Predictions of a model fitted to DFT for real and hypothetical materials.

BaCrPb2F8 (space group P-1) by ML-r2SCAN+U+rVV10 => vibrational free energy at 200 K 15 meV per atom
Ca2La2Ru3 (space group P3) by ML-r2SCAN+rVV10 => vibrational free energy at 200 K -10 meV per atom
Sr3Zr2O7 (space group I4/mmm) by ML-r2SCAN meta-GGA => vibrational free energy at 200 K 35 meV per atom
BaZnSi2O6 (space group C2/c) by ML-r2SCAN meta-GGA => vibrational free energy at 200 K 70 meV per atom
Al7InAg4Sb4Te8 (space group P-1) by ML-r2SCAN+rVV10 => vibrational free energy at 200 K -6 meV per atom
GdNiO2 (space group P63/mmc) by ML-r2SCAN meta-GGA => vibrational free energy at 200 K 35 meV per atom
ZnGaAlTe2Se2 (space group P1) by ML-r2SCAN+rVV10 => vibrational free energy at 200 K 2 meV per atom
FeF2 (space group Pa-3) by ML-r2SCAN+U => vibrational free energy at 200 K 36 meV per atom
Ta14FeNi10O45 (space group I4/m) by ML-r2SCAN meta-GGA => vibrational free energy at 200 K 58 meV per atom
ZnCa3O4 (space group I-42m) by ML-r2SCAN meta-GGA => vibrational free energy at 200 K 44 meV per atom
Gd3AgSiS7 (space group Pnma) by ML-r2SCAN meta-GGA => vibrational free energy at 200 K 16 meV per atom
NaLaSiSe4 (space group Cm) by ML-r2SCAN meta-GGA => vibrational free energy at 200 K -2 meV per atom